# Neural-network predictions

When La2YSc3Al4Rh [R-3m, no. 166] is calculated with ML-DFT (r2SCAN), the ε′(633 nm) is -2.2.

When Hf2Ni2Te2C3 [R-3m, no. 166] is calculated with ML-r2SCAN+rVV10, the estimated band-gap energy (incl. SOC) is 0.00 eV.

When Nb2MgTiN [P4/mmm, no. 123] is calculated with ML-DFT (r2SCAN), the reflectance R(λ_dip) is 49.2 %.

When Y2CuSb4 [P-4m2, no. 115] is calculated with ML-DFT (r2SCAN), the elastic modulus c11 is 129 GPa.

We ran ML-DFT (r2SCAN) on YZrPt4Zn2 [P4/mmm, no. 123] and found that its heat of formation with spin-orbit effects included is -0.91 eV atom⁻¹.

We ran ML-DFT (r2SCAN) on LaPdPt2Ge2 [P-3m1, no. 164] and found that its Fermi velocity v_F (rms) is 6.79 ×10⁵ m/s.

We ran ML-DFT (r2SCAN) on Er2MnCo4Si2B4 [I4/mmm, no. 139] and found that its Poisson's ratio σ is 0.214.

We ran ML-DFT (r2SCAN) on CaCo5Sb2 [Immm, no. 71] and found that its theoretical density is 7.24 g/cc.

We ran ML-r2SCAN shifted to the HSE06 gap with spin–orbit coupling on Cs2K3TlBr6 [C2/m, no. 12] and found that its Δn(λ → ∞) is 0.0075.

When LaPd2Zn10 [Fmmm, no. 69] is calculated with ML-DFT (r2SCAN), the min. plasma freq. is 4.36 eV.

When Ni35As6P9 [Pmn21] is calculated with ML-DFT (r2SCAN), the T_D is 410 K.

We ran ML-DFT (r2SCAN) on BeSiN2 [I-42d, no. 122] and found that its vibrational free energy at 50 K is 118.0 meV per atom.